Machine-learning estimates, not calculations

wurtzite aluminium nitride (#186), Cl dopant on a N site neighboring a Ca dopant on an Al site (Cl_N–Ca_Al) by estimated HSE06 hybrid DFT (remark: shallow levels aren't counted) => transition level above valence band (0/-1) 5.29 eV
β-gallia, O vacancy neighboring a Sb dopant on a Ga site (V_O–Sb_Ga) by ML-estimated HSE06 hybrid DFT (remark: shallow levels aren't counted) => transition level above valence band (+1/0) 3.43 eV
m-hafnium dioxide, N in an interstitial position neighboring an As dopant on a Hf site (Nᵢ–As_Hf) by ML-predicted HSE06 hybrid DFT (remark: shallow levels aren't counted) => transition level above valence band (+2/0) 2.24 eV
ZrSiO4 (I41/amd), Ca on Zr's site next to N on O's site by surrogate HSE06 hybrid DFT (remark: shallow levels aren't counted) => transition level above valence band (+4/+3) 0.32 eV
carbon (C) (#227), substitutional P neighboring substitutional K (P_C–K_C) by ML-HSE06 hybrid DFT (remark: shallow levels aren't counted) => transition level above valence band (+2/+1) 0.24 eV
zinc blende Si₀.₅Ge₀.₅ (#216), Cu in an interstitial position neighboring an Au dopant on a Si site (Cuᵢ–Au_Si), long-range-ordered alloy by surrogate HSE06 hybrid DFT (remark: shallow levels aren't counted) => transition level above valence band (0/-1) 0.6 eV
zinc blende ZnTe, Zn vacancy neighboring a Cu dopant on a Zn site (V_Zn–Cu_Zn) by ML-HSE06 hybrid DFT (remark: shallow levels aren't counted) => transition level above valence band (0/-1) 0.32 eV
zinc blende boron nitride, Ti dopant on a B site neighboring a C dopant on a B site (Ti_B–C_B) by ML-HSE06 hybrid DFT (remark: shallow levels aren't counted) => transition level above valence band (+1/0) 4.24 eV
tetragonal SrTiO3 (I4/mcm), Re on Ti's site next to interstitial Cu by ML-HSE06 hybrid DFT (remark: shallow levels aren't counted) => transition level above valence band (+1/0) 3.26 eV
α-aluminium oxide (#167), Co in an interstitial position neighboring a Hf dopant on an Al site (Coᵢ–Hf_Al) by ML-HSE06 hybrid DFT (remark: shallow levels aren't counted) => transition level above valence band (+1/0) 6.21 eV
hexagonal La2O3 (P-3m1), Zr on La's site next to interstitial Cl by surrogate HSE06 hybrid DFT (remark: shallow levels aren't counted) => transition level above valence band (+1/0) 2.48 eV
Si2N2O (Cmc21), Sb on Si's site next to interstitial F by ML-estimated HSE06 hybrid DFT (remark: shallow levels aren't counted) => transition level above valence band (0/-2) 4.66 eV
rutile tin(IV) oxide, Cl in an interstitial position neighboring a B dopant on a Sn site (Clᵢ–B_Sn) by estimated HSE06 hybrid DFT (remark: shallow levels aren't counted) => transition level above valence band (+1/0) 1.06 eV
wurtzite gallium mononitride (#186), Li in an interstitial position neighboring Be in an interstitial position (Liᵢ–Beᵢ) by ML-predicted HSE06 hybrid DFT (remark: shallow levels aren't counted) => transition level above valence band (+3/+1) 2.88 eV
beta-Si3N4 (P63/m), Be on Si's site next to Sr on Si's site by estimated HSE06 hybrid DFT (remark: shallow levels aren't counted) => transition level above valence band (-1/-2) 1.91 eV
diamond cubic Si (Fd-3m), Cl on Si's site next to Zn on Si's site by estimated HSE06 hybrid DFT (remark: shallow levels aren't counted) => transition level above valence band (0/-1) 1.09 eV